# Approximate values from a learned model for materials that may not exist

At the ML-r2SCAN+U level, the DyCr(BO3)2 (11-23) surface [R-3] (remark: 4f levels left out) shows an E_vac − E_VBM of 5.9 eV.

According to ML-r2SCAN+rVV10, amorphous Ta46Si35Hf19 oxide (remark: a learned potential made the glass) has an elastic modulus of 82 GPa.

According to ML-r2SCAN, Cd3Y on amorphous HfO2 with 7 O/nm² between them (remark: a learned potential made the glass) has an unrelaxed W_sep of 3.8 J/m^2.

At the ML-r2SCAN with HSE06 band edges level, a Ca-on-Y antisite defect in Ca2YNbO6 [Pc] (growth conditions most conducive to defect formation) (remark: further charges may be stable) shows a formation energy (EF = Eg/2) of -0.2 eV.